Approximate values: calculated results with some random noise added.

Approximate HSE06 hybrid DFT band offset shift (GaAs − Ge) for tin occupying the germanium site at the interface of GaAs grown on (001)-oriented germanium (1.55×10¹⁴ atoms/cm²): about 0.0 eV.
With exchange and correlation described by approximate r2SCAN meta-GGA, the shift of the VBO and CBO (AlN − GaN) for Sc_Al or Sc_Ga at the AlN/GaN(0001) interface (0.71×10¹⁴ atoms/cm²) is 0.03 eV.
The table lists the approximate HSE06 hybrid DFT band offset shift (GaP − Si) for lead occupying the silicon site at the interface of GaP grown on (001)-oriented silicon (1.69×10¹⁴ atoms/cm²) as about 0.1 eV.
For the band offset shift (Si0.5Ge0.5 − Si) for N in place of Ge or Si at the interface of Si0.5Ge0.5 on Si(110) (1.19×10¹⁴ per cm²) (remark: another sort of site lies lower; the alloy is an ordered stand-in), the approximate HSE06 hybrid DFT value is 0.01 eV.
The predicted shift of the VBO and CBO (In0.5Al0.5P − In0.5Ga0.5P) for N in place of P at the interface of In0.5Al0.5P on In0.5Ga0.5P(001) (1.55×10¹⁴ per cm²), using approximate r2SCAN meta-GGA, is 0.02 eV.
System: interstitial O at the GaP/Si(001) interface (1.69×10¹⁴ atoms/cm²); functional: approximate HSE06 hybrid DFT; band offset shift (GaP − Si): 0.07 eV.
The band offset shift (Si0.5Ge0.5 − Si) obtained with approximate r2SCAN meta-GGA for Sn incorporated on Ge or Si sites at the boundary between the Si0.5Ge0.5 layer and the underlying Si(110) (1.19×10¹⁴ atoms/cm²) (remark: the alloy is an ordered stand-in) is -0.01 eV.
When the P-on-As substitutional defect at the interface of In0.25Ga0.75As on (001)-oriented GaAs (1.56×10¹⁴ atoms/cm²) is treated with approximate HSE06 hybrid DFT, the shift of the VBO and CBO (In0.25Ga0.75As − GaAs) is about 0.0 eV.
Property: change in the band-edge discontinuities (germanium minus Si0.25Ge0.75); system: tin replacing germanium or silicon at the interface between the Ge layer and the Si0.25Ge0.75(001) substrate (0.79×10¹⁴ atoms/cm²) (remark: the alloy is an ordered stand-in); approximate r2SCAN meta-GGA value: 0.01 eV.
The approximate r2SCAN meta-GGA band offset shift (Si0.5Ge0.5 − Si) for C in place of Ge or Si at the interface of Si0.5Ge0.5 on Si(110) (0.6×10¹⁴ per cm²) (remark: the alloy is an ordered stand-in) is about -0.01 eV.
If approximate HSE06 hybrid DFT is used for Sn incorporated on Ge or Si sites at the boundary between the Si0.75Ge0.25 layer and the underlying Si(110) (1.19×10¹⁴ atoms/cm²) (remark: the alloy is an ordered stand-in), the resulting band offset shift (Si0.75Ge0.25 − Si) is -0.03 eV.
With approximate r2SCAN meta-GGA, the shift of the VBO and CBO (InAs − GaSb) for interstitial Cl at the InAs/GaSb(001) interface (1.33×10¹⁴ atoms/cm²) is 0.17 eV.
Modelling N in place of As or P at the interface of In0.5Al0.5As on InP(001) (1.43×10¹⁴ per cm²) with approximate r2SCAN meta-GGA, one finds that the shift of the VBO and CBO (In0.5Al0.5As − InP) is about -0.03 eV.
For a system consisting of the Ge/Si(001) heterostructure with an interfacial Ge or Si atom replaced by C (1.69×10¹⁴ atoms/cm²), the approximate HSE06 hybrid DFT change in band offsets (germanium relative to silicon) is about 0.0 eV.
